Predictions of a model fitted to DFT for possibly hypothetical materials.

We ran ML-r2SCAN+rVV10 on Na₂BaSrBr₆ (space group R3) and found that its hole mass is 6 m_e. We ran ML-r2SCAN+U on Pb₅Zr₃Ti₂O₁₅ (space group Cm) and found that its hole mass is 0.9 m_e. When La₃CuRe₂SeO₁₁ (space group Pnma) is calculated with ML-r2SCAN+rVV10, the hole mass is 6 m_e. We ran ML-r2SCAN on La₂OSeF₂ (space group R-3m) and found that its hole mass is 1.7 m_e. When RbKBiF6 (space group P-31c) is calculated with ML-r2SCAN, the hole mass is 18 m_e. We ran ML-r2SCAN+rVV10 on Rb₃MgBr₅ (space group I4/mcm) and found that its hole mass is 3 m_e. When Dy3CoInS7 (space group R-3m) is calculated with ML-r2SCAN, the hole mass is 3.2 m_e. When LaMgAlCl₈ (space group C2/c) is calculated with ML-r2SCAN+rVV10, the hole mass is 7 m_e. When C₉H₁₁PbIN₆O (space group P-1) is calculated with ML-r2SCAN+rVV10, the hole mass is 5 m_e. We ran ML-r2SCAN+rVV10 on HgCdI₄ (space group P-4m2) and found that its hole mass is 1.2 m_e. When SrLaCoMnO₆ (space group Immm) is calculated with ML-r2SCAN, the hole mass is 0.8 m_e. When K₂LaSb₃O₁₀ (space group P23) is calculated with ML-r2SCAN+U+rVV10, the hole mass is 8 m_e. When MgV₃Si₂O₈ (space group R-3m) is calculated with ML-r2SCAN+U, the hole mass is 8 m_e. When Sr₂Ta₂O₇ (space group C2/m) is calculated with ML-r2SCAN, the hole mass is 2.8 m_e. We ran ML-r2SCAN on Tl₃Ga₅O₁₂ (space group Ia-3d) and found that its hole mass is 7 m_e. When Ba₃PoBr₅ (space group I4/mcm) is calculated with ML-r2SCAN+U, the hole mass is 3.2 m_e.